Co(0001) on YAlO3(001) (orthorhombic perovskite structure); ML-r2SCAN+rVV10 with HSE06 band edges; Schottky barrier to the conduction band 3.40 eV
interface between Rh(001) and HfGeO4(001); ML-r2SCAN+rVV10 with HSE06 band edges; Schottky barrier to the conduction band 2.39 eV
interface between V(110) and CuAlO2(01−12); ML-r2SCAN+rVV10 with HSE06 band edges; Schottky barrier to the conduction band 1.74 eV
interface between Ir(111) and Ta2O5(100); ML-r2SCAN+rVV10 with HSE06 band edges; Schottky barrier to the conduction band 1.32 eV
interface between Fe(110) and Ta2O5(110); ML-r2SCAN+rVV10 with HSE06 band edges; Schottky barrier to the conduction band 1.26 eV
interface between Ru(0001) and Sr2TiO4(001); ML-r2SCAN+rVV10 with HSE06 band edges; Schottky barrier to the conduction band 0.83 eV
interface between Rh(111) and Hf-terminated SrHfO3(010); ML-r2SCAN+rVV10 with HSE06 band edges; Schottky barrier to the conduction band 2.93 eV
interface between W(110) and AlF3(01−12); ML-r2SCAN+rVV10 with HSE06 band edges; Schottky barrier to the conduction band 2.74 eV
Cu(111) on ScPO4(100) (zircon structure); ML-r2SCAN+rVV10 with HSE06 band edges; Schottky barrier to the conduction band 2.10 eV
interface between RuAl(110) and MgTiO3(10−14); ML-r2SCAN+rVV10 with HSE06 band edges; Schottky barrier to the conduction band 1.17 eV
interface between Ce(001) and LiYF4(112); ML-r2SCAN+rVV10 with HSE06 band edges; Schottky barrier to the conduction band 2.67 eV
interface between NiAl(110) and Y2O3(110); ML-r2SCAN+rVV10 with HSE06 band edges; Schottky barrier to the conduction band 2.09 eV
interface between Mo(110) and YF3(111); ML-r2SCAN+rVV10 with HSE06 band edges; Schottky barrier to the conduction band 3.65 eV
interface between W(110) and BeO(10−10); ML-r2SCAN+rVV10 with HSE06 band edges; Schottky barrier to the conduction band 5.20 eV
CuZn(110) on LaOBr(001) (matlockite structure); ML-r2SCAN+rVV10 with HSE06 band edges; Schottky barrier to the conduction band 1.93 eV
Cu3Au(111) on SiO2(101) (α-cristobalite structure); ML-r2SCAN+rVV10 with HSE06 band edges; Schottky barrier to the conduction band 4.01 eV
interface between CoAl(110) and Ti-terminated PbTiO3(100); ML-r2SCAN+rVV10 with HSE06 band edges; Schottky barrier to the conduction band 0.62 eV
interface between TiN(001) and corundum-type Al2O3(01−12); ML-r2SCAN+rVV10 with HSE06 band edges; Schottky barrier to the conduction band 3.33 eV
interface between Li(110) and SrMoO4(001); ML-r2SCAN+rVV10 with HSE06 band edges; Schottky barrier to the conduction band 0.44 eV
Pt3Sn(111) on SnO2(101) (rutile structure); ML-r2SCAN+rVV10 with HSE06 band edges; Schottky barrier to the conduction band 0.33 eV
interface between TiN(001) and YF3(001); ML-r2SCAN+rVV10 with HSE06 band edges; Schottky barrier to the conduction band 2.89 eV
interface between NiAl(110) and rutile-type TiO2(100); ML-r2SCAN+rVV10 with HSE06 band edges; Schottky barrier to the conduction band 0.29 eV
interface between Co(0001) and SrF2(110); ML-r2SCAN+rVV10 with HSE06 band edges; Schottky barrier to the conduction band 3.85 eV
interface between Pd(111) and Ta2O5(100); ML-r2SCAN+rVV10 with HSE06 band edges; Schottky barrier to the conduction band 1.12 eV